Machine-learning estimates, not calculations

Formula & Method & Remark & Interfacial work of separation [J m-2] \\
\hline
Pt$_2$Si (100) on a SrMg (111) substrate & ML-r²SCAN+rVV10 & - & 2.8 \\
WC (10$\bar{1}$0) on an Ag$_4$SiO$_4$ (111) substrate & ML-r²SCAN+rVV10 & this method failed a lab check: work of separation & 1.5 \\